AuSn(101̄0) deposited on GdNbO₄(110), lattice match 2 was studied in ML-r2SCAN+rVV10 with HSE06 band edges (remark: this method failed a lab check; 4f levels left out), where its electron barrier equals 1.90 eV.
Within ML-r2SCAN+rVV10 with HSE06 band edges, TaAs₂(201̄) deposited on cubic GaN(110) (remark: this method failed a lab check) is found to have an electron barrier of 0.82 eV.
TaO₂(100) deposited on CdAs₂(100) was studied in ML-r2SCAN+rVV10 with HSE06 band edges (remark: this method failed a lab check), where its electron barrier equals 0.17 eV.
Within ML-r2SCAN+rVV10 with HSE06 band edges, Pd₃Sn(100) deposited on TiO₂(112) [I4₁/amd] (remark: this method failed a lab check) is found to have an electron barrier of 0.27 eV.
Ru(0001) deposited on CeO₂(111) was studied in ML-r2SCAN+rVV10 with HSE06 band edges (remark: this method failed a lab check), where its electron barrier equals 0.77 eV.
MgPd(100) deposited on ZnPtF₆(011̄2) was studied in ML-r2SCAN+rVV10 with HSE06 band edges (remark: this method failed a lab check), where its electron barrier equals 0.89 eV.
Within ML-r2SCAN+rVV10 with HSE06 band edges, Nb₂B₃(010) deposited on cubic C(100) (remark: this method failed a lab check) is found to have an electron barrier of 4.31 eV.
Within ML-r2SCAN+rVV10 with HSE06 band edges, Nb₃Sn(111) deposited on rhombohedral MoS₂(0001) (remark: this method failed a lab check) is found to have an electron barrier of 0.61 eV.
TiN(100) deposited on t-ZrO₂(001), lattice match 3 was studied in ML-r2SCAN+rVV10 with HSE06 band edges (remark: this method failed a lab check), where its electron barrier equals 0.85 eV.
Cmcm YGe(001) on P42/mnm SnO2(110) was studied in ML-r2SCAN+rVV10 with HSE06 band edges (remark: this method failed a lab check), where its electron barrier equals -0.54 eV.
ErAs(100) deposited on LiRhO₂(101̄4) was studied in ML-r2SCAN+rVV10 with HSE06 band edges (remark: this method failed a lab check; 4f levels left out), where its electron barrier equals 1.66 eV.
Within ML-r2SCAN+rVV10 with HSE06 band edges, ScSe(100) deposited on InP(110) (remark: this method failed a lab check) is found to have an electron barrier of 0.30 eV.
Within ML-r2SCAN+rVV10 with HSE06 band edges, Ca(100) deposited on GeSb₂S₄(0001) [R3̄m] (remark: this method failed a lab check) is found to have an electron barrier of 0.00 eV.
hexagonal C(0001) deposited on SnF₄(001) was studied in ML-r2SCAN+rVV10 with HSE06 band edges (remark: this method failed a lab check), where its electron barrier equals 0.02 eV.
Within ML-r2SCAN+rVV10 with HSE06 band edges, Fm-3m NbN(100) on Pnma Na2S5(110) (remark: this method failed a lab check) is found to have an electron barrier of 1.19 eV.
Au(111) deposited on BiGaO₃(100) was studied in ML-r2SCAN+rVV10 with HSE06 band edges (remark: this method failed a lab check), where its electron barrier equals 0.98 eV.
Within ML-r2SCAN+rVV10 with HSE06 band edges, V(110) deposited on PdSe(110) (remark: this method failed a lab check) is found to have an electron barrier of 0.09 eV.
Cmcm LaRh(010) on P3121 Se(10-10) was studied in ML-r2SCAN+rVV10 with HSE06 band edges (remark: this method failed a lab check), where its electron barrier equals 0.93 eV.
Within ML-r2SCAN+rVV10 with HSE06 band edges, hexagonal C(0001) deposited on AlP(110) (remark: this method failed a lab check) is found to have an electron barrier of 0.70 eV.
Mo₂C(010) deposited on rhombohedral LaAlO₃(0001) was studied in ML-r2SCAN+rVV10 with HSE06 band edges (remark: this method failed a lab check), where its electron barrier equals 1.07 eV.
Within ML-r2SCAN+rVV10 with HSE06 band edges, Ru(101̄0) deposited on BaAl₂Te₄(100) (remark: this method failed a lab check) is found to have an electron barrier of 0.71 eV.
CaTi₂O₄(001) deposited on Ca₃BiN(100) was studied in ML-r2SCAN+rVV10 with HSE06 band edges (remark: this method failed a lab check), where its electron barrier equals 0.55 eV.
Cmcm CaAg(001) on I41/amd TiO2(112) was studied in ML-r2SCAN+rVV10 with HSE06 band edges (remark: this method failed a lab check), where its electron barrier equals 0.17 eV.
CuSe₂(101) deposited on BAs(110) was studied in ML-r2SCAN+rVV10 with HSE06 band edges (remark: this method failed a lab check), where its electron barrier equals 1.35 eV.